Estimates, from a fitted model

# ML-estimated band gap [eV]; ML-estimated formation enthalpy [eV per atom]; ML-estimated thermal conductivity [W/(m K)]; ML-estimated mean atomic volume [Å³]; ML-estimated Debye temperature θ_D [K]
Mn₄Sb₂Br₃ | 1.84, -0.65, 1.48, 26, 180
Cs₂AgBr₂I₀.₉Cl₀.₁ | 3.51, -1.5, 0.248, 40, 110
KNaCrO₄ | 2.63, -2.0, 2.05, 15.7, 330
BaZnGeSe₃.₈S₀.₂ | 2.55, -1.1, 0.90, 28, 200
Ga1.65Cu0.4S2.6 | 2.55, -0.9, 3.43, 20, 320
Na₂HAgO | 2.54, -0.8, 1.98, 15.8, 280
Sr₀.₆₉Ba₀.₃₁Lu₂S₄ | 2.71, -2.4, 1.58, 24, 270
Mg₃Y₂(AsS₄)₄ (Pbcn) | 2.35, -0.9, 1.46, 23, 280
K₃Cr₁.₉Co₀.₁P₃S₁₂ | 1.54, -0.9, 1.26, 25, 230
Li0.98Ag0.02InTe2 | 1.77, -0.69, 2.77, 32, 170
Sr₂Si₀.₉₂Ge₀.₀₈Te₂S₂ | 1.91, -1.5, 0.80, 29, 210
BiS₀.₆₉Se₀.₃₁I | 1.39, -0.39, 0.61, 31, 130
Ba₂Hg₃Sc₆S₂₀B₄ | 2.27, -1.4, 0.97, 21, 260
C6Cl5.95Ce0.05 | 3.16, -0.16, 2.96, 19.2, 200
Gd0.8Nd1.2SO2 | 4.33, -3.6, 4.71, 17.8, 360
AuO | 1.09, -0.02, 8.0, 14.4, 180